These calculated values have been blurred a little, so none is exact.

If approximate r²SCAN+rVV10 with HSE06 band edges is used for a Mg2Sn (110)/LaNbO4 (110) stack, the resulting conduction-band edge of Mg2Sn above that of LaNbO4 is -0.9 eV.
In this work, the conduction-band edge of BaPdS2 above that of ZrO2 for a BaPdS2 (110)/t-ZrO2 (101) stack at the approximate r²SCAN+rVV10 with HSE06 band edges level is -0.83 eV.
As for P-3m1 SrZn2As2(0001) on R-3m RbErS2(0001) (remark: 4f levels left out), the conduction-band edge of SrZn2As2 above that of RbErS2 with approximate r²SCAN+rVV10 with HSE06 band edges comes out at about -2.74 eV.
What does approximate r²SCAN+rVV10 with HSE06 band edges give for the conduction-band edge of CsHgF3 above that of AgGaTe2 of Pm-3m CsHgF3(110) on I-42d AgGaTe2(101)? -0.16 eV.
Result for a LaVO4 (011)/tetragonal GeO2 (101) stack, approximate r²SCAN+rVV10 with HSE06 band edges level, conduction-band edge of LaVO4 above that of GeO2: about 1.0 eV.
Evaluating the conduction-band edge of LaYO3 above that of Ba3V2O8 for a LaYO3 (110)/Ba3V2O8 (0001) stack with approximate r²SCAN+rVV10 with HSE06 band edges gives about 2.49 eV.
The approximate r²SCAN+rVV10 with HSE06 band edges functional places the conduction-band edge of B6O above that of Nb2O5 for a B6O (0001)/Nb2O5 (100) stack at 0.3 eV.
With exchange and correlation described by approximate r²SCAN+rVV10 with HSE06 band edges, the conduction-band edge of KHoS2 above that of ZnSnAs2 for a KHoS2 (10-14)/ZnSnAs2 (110) stack (remark: 4f levels left out) is 1.13 eV.
For a polar orthorhombic ZrO2 (110)/cubic CdS (110) stack, the conduction-band edge of ZrO2 above that of CdS expected from approximate r²SCAN+rVV10 with HSE06 band edges is 2.40 eV.
Approximate r²SCAN+rVV10 with HSE06 band edges conduction-band edge of SrMg2Bi2 above that of SiGe for a SrMg2Bi2 (10-11)/SiGe (110) stack: about -0.34 eV.
Our approximate r²SCAN+rVV10 with HSE06 band edges estimate of the conduction-band edge of Al2O3 above that of CuInS2 for R-3c Al2O3(01-12) on I-42d CuInS2(101) is 3.78 eV.
According to approximate r²SCAN+rVV10 with HSE06 band edges, the conduction-band edge of Bi2S3 above that of Ga2AsP for a Bi2S3 (100)/Ga2AsP (100) [zincblende (110)] stack equals -1.12 eV.
Approximate r²SCAN+rVV10 with HSE06 band edges predicts the conduction-band edge of BiO2 above that of GaP for a BiO2 (100)/GaP (110) stack to be -1.10 eV.
For the conduction-band edge of InBr above that of MgSe2 of an InBr (010)/MgSe2 (100) stack, approximate r²SCAN+rVV10 with HSE06 band edges yields about -0.16 eV.
The approximate r²SCAN+rVV10 with HSE06 band edges number for the conduction-band edge of LaAlO3 above that of BaO of Pm-3m LaAlO3(100) on Fm-3m BaO(100) is about 0.57 eV.
Evaluating the conduction-band edge of LaGaO3 above that of CdZnTe2 for Pnma LaGaO3(001) on P-4m2 CdZnTe2(100) [zincblende (110)] with approximate r²SCAN+rVV10 with HSE06 band edges gives about 1.38 eV.
